Neural-network predictions for real and hypothetical materials (not simulated directly):

According to ML-r2SCAN+rVV10, PbAg6Br8 (No. 225) has a mean electron effective mass of 0.3 electron masses.
According to ML-r2SCAN, Sn5Be4As4 (No. 216) has a mean electron effective mass of 0.3 electron masses.
At the ML-r2SCAN level, InBa4TeO5F7 (No. 14) shows a mean electron effective mass of 0.7 electron masses.
At the ML-r2SCAN level, PuCe3Sr4N8 (No. 166) shows a mean electron effective mass of 14 electron masses.
According to ML-r2SCAN+U, V3(O2)F13 (Pnma) has a mean electron effective mass of 27 electron masses.
According to ML-r2SCAN, Bi4Cu4Se9 (Pnma) has a mean electron effective mass of 0.5 electron masses.
According to ML-r2SCAN, Ba3H2P4O14 (No. 31) has a mean electron effective mass of 0.5 electron masses.
At the ML-r2SCAN+rVV10 level, C4H4IN3 (No. 64) shows a mean electron effective mass of 4 electron masses.
According to ML-r2SCAN+rVV10, K2PaU2S6 (C2/m) has a mean electron effective mass of 1.0 electron masses.
According to ML-r2SCAN+rVV10, Ra2Ga2Se5 (Pbca) has a mean electron effective mass of 0.4 electron masses.
At the ML-r2SCAN, without spin-orbit coupling, over all directions level, Y16Te3S21 (No. 90) shows a mean electron effective mass of 0.5 electron masses.
At the ML-r2SCAN+U level, TiZrO3 (No. 61) shows a mean electron effective mass of 3 electron masses.
At the ML-r2SCAN level, K4V2O5S2 (C2/m) shows a mean electron effective mass of 3 electron masses.
At the ML-r2SCAN+U level, W4ZnBeO10 (No. 5) shows a mean electron effective mass of 4 electron masses.
According to ML-r2SCAN+rVV10, In2Ag3SnSI9 (P-1) has a mean electron effective mass of 0.8 electron masses.
At the ML-r2SCAN level, Mg2HfSnO6 (R3m) shows a mean electron effective mass of 0.4 electron masses.
At the ML-r2SCAN level, RaSi2S5 (Ia-3d) shows a mean electron effective mass of 0.8 electron masses.
According to ML-r2SCAN+rVV10, ReKBrCl3 (No. 40) has a mean electron effective mass of 15 electron masses.
According to ML-r2SCAN, K2Cu2Zr3S8 (C2/m) has a mean electron effective mass of 1.0 electron masses.
At the ML-r2SCAN+rVV10 level, C20H44Ag2N4 (No. 13) shows a mean electron effective mass of 1.7 electron masses.
According to ML-r2SCAN, C15H11ClO4 (No. 4) has a mean electron effective mass of 9 electron masses.
According to ML-r2SCAN+rVV10, C8H8BF2LiN2O4 (No. 11) has a mean electron effective mass of 6 electron masses.
According to ML-r2SCAN+rVV10, without spin-orbit coupling, over all directions, AsSc3S6 (No. 11) has a mean electron effective mass of 0.9 electron masses.
At the ML-r2SCAN level, BaSr3Li4Gd4F24 (P312) shows a mean electron effective mass of 48 electron masses.